Output of a DFT surrogate (not first-principles results):

| Compound | Space group | Case | Functional | Remark | Result |
|---|---|---|---|---|---|
| a-(La₂O₃)₀.₃₉(Ta₂O₅)₀.₃₀₅(SiO₂)₀.₁₈₆(TiO₂)₀.₁₁₉ | - | - | ML-DFT (r2SCAN) | a learned potential made the glass | estimated electronic band gap taking tail states into account 3.87 eV |
| monoclinic CsFeO₂SeSm | C2 | - | ML-r²SCAN+rVV10 | without LO-TO splitting | ω_max(Γ) 562 cm⁻¹ |
| monoclinic Ba₃CuO₂₀Sm₄V₄ | C2/m | - | ML-DFT (r2SCAN) | - | shear modulus G 44.0 GPa |
| monoclinic Cr₂K₂MnS₆ | C2/m | Cr_K + K_Cr antisite pair, charge: 0 | ML-r²SCAN+rVV10 | - | defect formation energy E_form of a closely spaced antisite pair 3.67 eV |
| a-Si₀.₇₈Mg₀.₁₈Y₀.₀₄O₀.₉₁₉N₀.₅₈₇ | - | - | ML-hybrid DFT (HSE06) | a learned potential made the glass | estimated electronic band gap taking tail states into account 4.41 eV |
| hexagonal SrAgP(101̄0) covered by cubic AuZn(100), coincidence cell 2 | - | - | ML-r²SCAN+rVV10 with HSE06 band edges | this method failed a lab check | n-SBH 0.99 eV |
| a-(HfO₂)₀.₅(ZrO₂)₀.₄₁₃(Nb₂O₅)₀.₀₈₇ | - | - | ML-DFT (r2SCAN) | a learned potential made the glass | ε(0) 21.7 |
| trigonal MgN₃Th₂ | P3̄m1 | - | ML-DFT (r2SCAN) | - | ΔHf -1.45 eV atom⁻¹ |
| amorphous La0.5Al0.5O1.09N0.27 on Si | - | - | ML-r²SCAN with hybrid band edges | a learned potential made the glass; this method failed a lab check | CBO (La₀.₅Al₀.₅O₁.₀₉N₀.₂₇ minus Si) 1.48 eV |
| monoclinic NaO₃Ru | P2₁/c | - | ML-hybrid DFT (HSE06) | - | estimated bandgap energy 1.89 eV |
| orthorhombic As₂Ba₂Sr(010) surface | Ibam | - | ML-r²SCAN+rVV10 | - | VBM depth below vacuum 2.92 eV |
| tetragonal Bi₄Ge₃PaSe₁₁ | I4/mmm | - | ML-DFT (r2SCAN) | - | bulk modulus B0 39.4 GPa |
| hexagonal Ag₃AuGeIn₄Si₃ | P6̄m2 | - | ML-DFT (r2SCAN) | - | ΔHf 0.10 eV atom⁻¹ |
| 1L-GaS/Rh(100) | - | - | ML-r²SCAN+rVV10 | - | unrelaxed separation energy per unit area 1.46 J/m^2 |
| Hg₀.₆₂₅Zn₀.₃₇₅S/Cd₀.₆₈₇₅Mg₀.₃₁₂₅S heterojunction on GaAs(110) | - | - | ML-HSE06+SOC | this method failed a lab check | valence band discontinuity ΔEv (positive if higher in Hg₀.₆₂₅Zn₀.₃₇₅S) 0.62 eV |
| tetragonal Ac₆Gd₂O₁₁(100) surface | P4/nbm | - | ML-DFT (r2SCAN) | - | VBM depth below vacuum 2.54 eV |